Output of a DFT surrogate for possibly hypothetical materials (not first-principles results)

ordered Ge₀.₅Si₀.₅As [#6] (temperature: 300 K) was studied in ML-DFT-r2SCAN, where its phonon thermal conductivity of the isotopically pure crystal equals 25.4 W m-1 K-1.

Within ML-r2SCAN with HSE06 band edges, N on O's site in Ca2SiO4 [P21/c] (in the growth that favours it most) (remark: further charges may be stable) is found to have an energy of defect formation with the Fermi level at the gap centre of 1.37 eV.

Within ML-HSE06 + spin-orbit coupling, the InAs₁₋ₓPₓ (x = 0.625)–InₓAl₁₋ₓAs (x = 0.8125) heterointerface, strained to InP (110) (remark: this method failed a lab check) is found to have an E_c(second layer) - E_c(first layer) of -0.01 eV.

Within ML-r2SCAN+rVV10 with HSE06 band edges, Fm-3m YSb(100) on Fm-3m SrO(100) (remark: this method failed a lab check) is found to have an n-type SBH of 1.76 eV.

Within ML-DFT-r2SCAN, LiTa₃O₈ [#14] is found to have a formation energy of -3.04 eV per atom.

MgMnBr₄ [#14] (temperature: 300 K) was studied in ML-r2SCAN+U, where its phonon thermal conductivity of the isotopically pure crystal equals 1.55 W m-1 K-1.

Within ML-r2SCAN+rVV10, ArBa₄Te₂Se₁₂ [#1] is found to have a m_e* of 0.55 mₑ.

Within ML-DFT-r2SCAN, BaLaNb₂O₇(001) surface [#74] is found to have a r2SCAN-calculated oxygen adsorption energy ΔE_O of -1.02 eV.